{"formula": "CaY2Se2S2", "sg": "Pnma", "case": "at 300 K", "xc": "ML-r2SCAN+rVV10", "κL (isotopically pure) [W/(m K)]": 2.92}
{"formula": "Li2GaBS4", "sg": "I-4", "case": "S_B, optimal growth conditions for forming the defect", "xc": "ML-r2SCAN with HSE06 band edges", "remark": "further charges may be stable", "formation energy ΔEf with the Fermi level at the center of the bandgap [eV]": 2.70}
{"formula": "Y6As14Se3O3", "sg": "P21/c", "xc": "ML-r2SCAN+rVV10", "shear elastic modulus [GPa]": 35.5}
{"formula": "tetragonal SnF4(001) on tetragonal Ba2ZnN2(110)", "xc": "ML-r2SCAN+rVV10 with HSE06 band edges", "valence-band offset (film minus the substrate) [eV]": -4.98}